Q: What does ML-r²SCAN give for NaMg₄As₃ in R3̄m, rhombohedral?
A: The shear modulus is 26.9 GPa.

Task: estimate the ML-r²SCAN result for an AlTl/ZrO₂ stack (remark: a learned potential made the glass).
Answer: unrelaxed work of separation 1.26 J/m²

Q: What does ML-r2SCAN+rVV10 give for ScB₂ (0001) on top of NbSe₂ (0001) (remark: this method failed a lab check)?
A: The work of separation is 2.84 J/m².

Q: What does ML-r²SCAN give for a dilute solid solution of antimony in manganese metal in P6₃/mmc, hexagonal?
A: The heat of solution from its element is -0.05 eV.

Q: What does ML-r²SCAN give for amorphous Mg57Si33Sr10 oxide (remark: a learned potential made the glass)?
A: The formation energy is -2.98 eV/atom.

Q: What does ML-HSE06 give for the Sc2S3-type lutetium sesquiselenide(103) surface (from the bulk band edges)?
A: The ionization energy is 5.81 eV.

Task: estimate the ML-r²SCAN result for Sc3Si5 on ZnO(0001).
Answer: interface energy -4.64 J/m²

Task: estimate the ML-DD-RSH-CAM result for a Ni(Ge) center in Ge(SO₃)₂ in P2₁/c, monoclinic (remark: further charges may be stable).
Answer: transition level above valence band (0/-1) 2.76 eV